Learned estimates of DFT results (not simulated directly).

magnesium selenide (311) in No. 215 by ML-r2SCAN+rVV10 => ionization energy 6.10 eV
Pb4PdO6 in R-3c, (11-20) surface by ML-r2SCAN => ionization energy 4.51 eV